1. MgAs8 (space group P-1), (001) surface: ML-r2SCAN meta-GGA surface energy γ 0.38 J/m²
2. Er3InC (space group Pm-3m), (110) surface: ML-r2SCAN meta-GGA surface energy γ 1.53 J/m²
3. (001) orthorhombic Mg₆Au₂Al surface (space group Immm, no. 71): ML-r2SCAN meta-GGA surface energy γ 0.86 J/m²
4. (110) tetragonal AgMgVO₄ surface (space group I4̄, no. 82): ML-r2SCAN meta-GGA surface energy γ 0.72 J/m²
5. (011) triclinic BaTl₂Ge₂Mo₂Se₅S₆ surface (space group P1̄, no. 2): ML-r2SCAN meta-GGA surface energy γ 0.12 J/m²
6. TaV2Ga (space group P4/mmm), (101) surface: ML-r2SCAN meta-GGA surface energy γ 2.45 J/m²
7. (0001) trigonal Y₆RhSe₃S₂ surface (space group P312, no. 149): ML-r2SCAN+D4 surface energy γ 1.20 J/m²
8. orthorhombic Mg₂Ge (magnesium germanide) (space group Imm2, no. 44), (001) slab: ML-r2SCAN meta-GGA surface energy γ 0.78 J/m²
9. (010) monoclinic Ba₂Li₄NpNi₂O₉ surface (space group C2/c, no. 15): ML-r2SCAN meta-GGA surface energy γ 0.81 J/m²
10. (011̄) triclinic Sn₁₅HfH₆₄ surface (space group P1, no. 1): ML-r2SCAN+rVV10 surface energy γ 0.07 J/m²
11. (201̄) monoclinic Zr₂GaSi₂ surface (space group C2/m, no. 12): ML-r2SCAN meta-GGA surface energy γ 1.26 J/m²
12. (101̄) monoclinic Cu₉Ni₃Mo₁₂N₄ surface (space group Pm, no. 6): ML-r2SCAN meta-GGA surface energy γ 2.38 J/m²